Estimates, from a fitted model

# ML-estimated band gap [eV]
Cd0.6Zn0.4SnO3 [R-3] is 3.21
H8AuC2O2ClN4 is 3.24
ZnLu2Te4 is 0.97
RbLiCdCl3F is 5.39
GeLaRbS4 [P212121] is 3.46
Rb3Ta9(TeO8)4 is 3.77
Ce3Cd9In2P11 is 0.83
Mg2YGaTe5 is 1.20
NaInGeO4 is 3.95
SrMg2As2 is 1.69
Al4CdAs4Se is 2.22
K6Zr2Ge5O17 is 5.15
Sb2S1.59Se1.41 is 1.40
LaCdCuSe3 is 1.80
Na2Mn3S4 is 2.50
Rb0.9Cs0.1BiSe2 is 0.93
SmOF is 6.10
FeTlB1.8La0.2O6 is 2.18
CeCu2S4Si is 2.18
As4N3Cl11 is 3.76
Cs2CdGa2Pd3S8 is 1.87
Pb0.89Sr0.11Se is 0.46
KP4IO13 is 4.44
RbCe0.94Dy0.06Se2 is 2.30